Surrogate-model predictions

Cmcm ZrSi2(010) on Pm-3n Nb3Au(100) by ML-predicted r2SCAN+rVV10 -> work of separation per unit area 4.9 J/m2
film of ZnSnO3(11-20) on SrTa2O6(100) by ML-predicted r2SCAN+rVV10 -> work of separation per unit area 1.6 J/m2
film of RuO2(100) on BP(110) by ML-predicted r2SCAN+rVV10 (remark: this method failed a lab check: work of separation) -> work of separation per unit area 4.7 J/m2
film of Pt3Ge(101) on Cu(111) by ML-predicted r2SCAN+rVV10 -> work of separation per unit area 3.2 J/m2
I4/m Ti4O5(001) on P4/mmm TiAlN2(001) [rock salt (100)] by ML-predicted r2SCAN+rVV10 -> work of separation per unit area 3.8 J/m2
film of LiRhO2(0001) on HgI2(001) by ML-predicted r2SCAN+rVV10 -> work of separation per unit area 0.4 J/m2
film of HfSi(110) on CuTe(001) by ML-predicted r2SCAN+rVV10 -> work of separation per unit area 0.9 J/m2
film of Pt2B(0001) on GdAlO3(110) by ML-predicted r2SCAN+rVV10 (remark: this method failed a lab check: work of separation) -> work of separation per unit area 1.5 J/m2
film of NiGe(001) on Fe3Al2Si4(010) by ML-predicted r2SCAN+rVV10 -> work of separation per unit area 2.9 J/m2
film of Hf3AlN(001) on NbP(001) by ML-predicted r2SCAN+rVV10 -> work of separation per unit area 3.6 J/m2
I41md NbAs(001) on P-4m2 Si3Ge(110) [diamond structure (100)] by ML-predicted r2SCAN+rVV10 (remark: this method failed a lab check: work of separation) -> work of separation per unit area 3.5 J/m2
film of ScN(100) on cubic CdS(110) by ML-predicted r2SCAN+rVV10 -> work of separation per unit area 0.5 J/m2
film of WB2(0001) on Li3Sb(111) by ML-predicted r2SCAN+rVV10 (remark: this method failed a lab check: work of separation) -> work of separation per unit area 1.7 J/m2
Fm-3m DyH2(110) on P63/mmc Ho(10-10) by ML-predicted r2SCAN+rVV10 -> work of separation per unit area 1.6 J/m2
Ir(111)/La2SiO5(100) interface by ML-predicted r2SCAN+rVV10 (remark: this method failed a lab check: a work of adhesion's change between two substrates) -> interface separation energy 1.1 J/m2
film of Ni(111) on YOF(01-12) by ML-predicted r2SCAN+rVV10 (remark: this method failed a lab check: work of separation) -> work of separation per unit area 1.2 J/m2
Pm-3m SrHg(110) on Im-3m V(100) by ML-predicted r2SCAN+rVV10 -> work of separation per unit area 1.9 J/m2
RuAl(110)/AlN(11−20) interface by ML-predicted r2SCAN+rVV10 (remark: this method failed its lab check) -> interface separation energy 2.4 J/m2
film of PdSb2(100) on ScSb(100) by ML-predicted r2SCAN+rVV10 -> work of separation per unit area 0.8 J/m2
film of CaAg(010) on CaZn2As2(0001) by ML-predicted r2SCAN+rVV10 (remark: this method failed a lab check: work of separation) -> work of separation per unit area 1.2 J/m2
R-3m Bi(0001) on P63/mmc Pm(0001) by ML-predicted r2SCAN+rVV10 -> work of separation per unit area 1.8 J/m2
Ir(111)/KTaO3(110) interface by ML-predicted r2SCAN+rVV10 (remark: this method failed a lab check: a work of adhesion's change between two substrates) -> interface separation energy 1 J/m2
film of Ra(110) on CdTe(110) by ML-predicted r2SCAN+rVV10 (remark: this method failed a lab check: work of separation) -> work of separation per unit area 1.1 J/m2
film of Co2MnSi(111) on SrPd5(10-10) by ML-predicted r2SCAN+rVV10 -> work of separation per unit area 3.9 J/m2
film of La4Ti3O12(0001) on BiNbO4(010) by ML-predicted r2SCAN+rVV10 -> work of separation per unit area 1 J/m2
film of Ti(0001) on B13C2(0001) by ML-predicted r2SCAN+rVV10 -> work of separation per unit area 6 J/m2
film of AlN(10-10) on LiC(101) by ML-predicted r2SCAN+rVV10 -> work of separation per unit area 1.5 J/m2
P4/mmm FePt(101) on P6/mmm LaGa2(0001) by ML-predicted r2SCAN+rVV10 -> work of separation per unit area 3 J/m2
film of MoC(10-10) on ZnTe(111)B by ML-predicted r2SCAN+rVV10 (remark: this method failed a lab check: work of separation) -> work of separation per unit area 0.8 J/m2
film of LiAlGe(110) on NdOCl(001) by ML-predicted r2SCAN+rVV10 -> work of separation per unit area 0.5 J/m2
film of YIr2(111) on ScSi(010) by ML-predicted r2SCAN+rVV10 -> work of separation per unit area 3 J/m2
film of Mo2N(001) on hexagonal MoTe2(0001) by ML-predicted r2SCAN+rVV10 (remark: this method failed a lab check: work of separation) -> work of separation per unit area 1.2 J/m2